a-Ga25.5Ti9.6Sr6.7O45.9N12.2
functional: an ML model of a learned potential
mass density: 4.38 g/cm3